Estimates, from a fitted model

For each compound: ML-estimated highest phonon frequency [cm⁻¹]; ML-estimated thermal conductivity [W/(m K)]
HoOs4As12 | 305, 3.20
V3N5 (Cc) | 906, 12.7
Cr2F12K3Li3 (Ia-3d) | 611, 1.66
KYO2 | 468, 6.6
Ga0.1B0.9As (F-43m, #216) | 724, 218
CsN1.5B1.5 | 2060, 3.71
AsSnBe2 | 503, 26.2
Ru(IO3)3 | 875, 1.91
MgNd2Te4 | 209, 1.17
CdPO3 | 1086, 3.04
Rb2PtN2 | 1079, 2.38
CaIr0.67Pt0.33O3 | 685, 3.77
CuSnP2 | 363, 14.3
Ca0.8Sr0.2GaGeH | 1059, 3.27
CoCl3 | 382, 1.89
La0.9Ba0.1AlGe | 355, 1.89
VBiMoO7 | 1012, 1.49
Bi2Se0.9S2.1 | 246, 0.94
TaAg3Se4 | 261, 0.97
Eu2H3Cl | 862, 3.28
ErTeF | 313, 2.72
MgPtF6 | 630, 3.49
YbV2O6 | 955, 3.37
CuAg(WO4)2 (P2_1/c, #14) | 949, 2.27